# ML estimates for materials that may not exist (not simulated directly)

Zr9Sc9In6N4 (P-31m) / ML-hybrid DFT (HSE06) / predicted band gap: 0.00 eV
TlPbBr3 (P2_1/m, No. 11) / ML-hybrid DFT (HSE06) / predicted band gap: 3.40 eV
K2CoFe2O6 (Cm) / ML-hybrid DFT (HSE06) / predicted band gap: 2.53 eV
Cs6V4Si3Cl6O22 (P-1, No. 2) / ML-hybrid DFT (HSE06) / predicted band gap: 3.51 eV
Ca3FeAl3NbO12 (Amm2, No. 38) / ML-hybrid DFT (HSE06) / predicted band gap: 1.97 eV
Mn6TlCdI16 (Cmc2_1, No. 36) / ML-hybrid DFT (HSE06) / predicted band gap: 2.39 eV
Mg5Fe7Ni2Ag2 (P2/m) / ML-hybrid DFT (HSE06) / predicted band gap: 0.00 eV
Rb2CuVTe4 (Fddd, No. 70) / ML-evGW0 / predicted band gap: 1.46 eV